Surrogate-model predictions for possibly hypothetical materials

1. Ba5Fe4B2O14 (Pmc2_1, orthorhombic): ML-r²SCAN+U CB1–CB2 separation within the CBM spin channel 0.01 eV
2. FeSb3O6 (P6_3/mmc, hexagonal): ML-r²SCAN+U CB1–CB2 separation within the CBM spin channel 0.00 eV
3. Sr4CoRe2O12 (R-3m): ML-r²SCAN+U CB1–CB2 separation within the CBM spin channel 0.10 eV
4. CaMnAl2O6 (Cmcm, orthorhombic): ML-r²SCAN+U CB1–CB2 separation within the CBM spin channel 0.01 eV
5. RaLaMgCoO6 (I-4, tetragonal): ML-r²SCAN CB1–CB2 separation within the CBM spin channel 0.09 eV
6. Tl2Te2NpSe6 (C2/m, monoclinic): ML-r²SCAN CB1–CB2 separation within the CBM spin channel 0.02 eV
7. CoMoP6W4O4F24 (R3, rhombohedral): ML-r²SCAN+U CB1–CB2 separation within the CBM spin channel 0.03 eV
8. CsCeSe2 (R-3m): ML-r²SCAN+rVV10 CB1–CB2 separation within the CBM spin channel 0.02 eV
9. Tl3Cr3SnO8 (R-3m, rhombohedral): ML-r²SCAN+U CB1–CB2 separation within the CBM spin channel 0.54 eV
10. Rb6MgMo2F18 (Pa-3, cubic): ML-r²SCAN+U CB1–CB2 separation within the CBM spin channel 0.00 eV
11. Sc2Mn3O8 (C2/m, monoclinic): ML-r²SCAN+U CB1–CB2 separation within the CBM spin channel 0.29 eV
12. CoCu2Si3O12 (P1, triclinic): ML-r²SCAN+U CB1–CB2 separation within the CBM spin channel 0.10 eV
13. MnSnO4 (Cmmm, orthorhombic): ML-r²SCAN+U CB1–CB2 separation within the CBM spin channel 0.96 eV
14. Rb2Pd3USe6 (Fmmm, orthorhombic): ML-r²SCAN CB1–CB2 separation within the CBM spin channel 0.09 eV
15. Co8O13F3 (Pm, monoclinic): ML-r²SCAN+U CB1–CB2 separation within the CBM spin channel 0.09 eV
16. NaV3O7 (Pmn2_1, orthorhombic): ML-r²SCAN+U CB1–CB2 separation within the CBM spin channel 0.00 eV
17. NaMnPuCl6 (P-31c, trigonal): ML-r²SCAN+U+rVV10 CB1–CB2 separation within the CBM spin channel 0.01 eV
18. C22H36IrN6O12 (P-1, triclinic): ML-r²SCAN+rVV10 CB1–CB2 separation within the CBM spin channel 1.12 eV
19. Ce3ThO8 (P-1): ML-r²SCAN+U CB1–CB2 separation within the CBM spin channel 0.01 eV
20. NaU2TlO7 (P2_1/c, monoclinic): ML-r²SCAN CB1–CB2 separation within the CBM spin channel 0.00 eV
21. Li3Ni2F7 (Cmc2_1, orthorhombic): ML-r²SCAN+U CB1–CB2 separation within the CBM spin channel 0.01 eV
22. MnF(TeF4) (C2/c, monoclinic): ML-r²SCAN+U CB1–CB2 separation within the CBM spin channel 0.29 eV
23. O16H14FeP6S4 (P-1, triclinic): ML-r²SCAN+rVV10 CB1–CB2 separation within the CBM spin channel 0.07 eV
24. FeGeF7 (P4_2/mmc, tetragonal): ML-r²SCAN+U+rVV10 CB1–CB2 separation within the CBM spin channel 0.01 eV